However they are worded, all statements below give machine-learned estimates of the named method's results, not calculations or measurements. Some random noise has been added.

The segregation energy (final minus initial energy as the dopant leaves the semiconductor interior for the best interface site) obtained with surrogate r²SCAN for an interstitial hafnium atom in the interfacial region of Nb/Si(110) (remark: an idealized interface) is -2.8 eV.
Estimated binding energy of the complex (positive = bound) for neutral defects for the hydrogen-copper pair (H_O–Cu_i) in cuprite (Cu2O) (surrogate HSE): 1.44 eV.
Surrogate r2SCAN+rVV10 | Au(001) on TaC(001) with an amount of chlorine equivalent to 0.56 ML trapped beneath the film (remark: this method has passed no lab check, and failed one on pairs that react) | work of separation | about 0.66 J m-2
For Ga_Si–Na_N in sinoite (disilicon dinitride oxide), we find the surrogate HSE association energy (positive means attraction) for neutral defects to be 2.5 eV.
Here the association energy (positive if bound) for neutral defects for the beryllium–antimony complex (Be(Ge)–Sb(Ge)) in α-quartz GeO2 (P3121) is given by surrogate HSE as 4.8 eV.
The surrogate HSE binding energy E<sub>b</sub> (energy released on pairing) for neutral defects for Ge on Y's site next to interstitial Na in cubic Y2O3 (Ia-3) is 0.92 eV.
In the case of the Cr-Ti pair (Cr$_{i}$–Ti$_{Ge}$) in diamond-cubic germanium, the binding energy for neutral defects (positive = bound) from surrogate HSE is 2.13 eV.
With the surrogate HSE functional, the binding energy of the complex for neutral pair from neutral constituents (energy released on pairing) for a complex of fluorine at an interstitial site and hafnium at an interstitial site in A-lanthanum oxide works out to 4.03 eV.
Note on one gold atom in an interstitial position bound to a vacancy decorated with four C on adjacent substitutional sites in diamond-cubic germanium: capture energy (drop in energy on adding one neutral interstitial to the neutral cluster) with surrogate HSE is 3.7 eV.
We consider a vacant S site in ML WS2 after capturing an adsorbed sodium atom (remark: all defects neutral), for which the surrogate HSE pairwise binding energy is 1.8 eV.
Surrogate r²SCAN segregation energy per dopant atom for an interface between Mo3P and Si(111) containing phosphorus on the Si sublattice (remark: an idealized interface): -0.90 eV.
If you need the relaxed work of separation for Bi(0001) in contact with Mo-terminated MoB2(0001) across an interface containing chromium at a dose of 8.0e14 cm^-2 (remark: not checked against measurements), surrogate r²SCAN gives about 2.44 J m-2.
In surrogate HSE, the pairing energy (energy cost of separating the pair) for neutral pair from neutral constituents associated with the N–Ge complex (N_S–Ge_W) in 2H-WS2 (P63/mmc, hexagonal) is about 0.4 eV.
For boron on a lattice site complexed with hafnium at an interstitial site in diamond cubic Si, we find the surrogate HSE pair binding energy for neutral defects (energy released on pairing) to be about 1.6 eV.
For the Sb(0001)/Pd2Si(11-21) interface after the addition of fluorine at 1.43 monolayer coverage (remark: this method has passed no lab check, and failed one on pairs that react), the relaxed work of separation expected from surrogate r2SCAN+rVV10 is about 0.4 J m-2.
We consider As on C's site next to interstitial Pt in C (Fd-3m), for which the surrogate HSE E_b for neutral pair from neutral constituents (positive if bound) is 2.61 eV.
In this work, the energy of segregation (dopant at the optimal interface site minus dopant in the semiconductor) for carbon on the Si sublattice at the Si(100) face beneath a layer of LaGe (relaxed from COD 7222537) (remark: an idealized interface) at the surrogate r²SCAN level is about -0.17 eV.
